Estimates for ideal, clean interfaces

* P4/mmm MnGa(001) on Pnnm RuP2(101): ML-estimated r2SCAN+rVV10 (remark: this method failed a lab check: work of separation) work of separation 3.4 J/m²
* cubic Ge (100) covered by tetragonal Ba2ZnN2 (110): ML-estimated r2SCAN+rVV10 work of separation 1.3 J/m²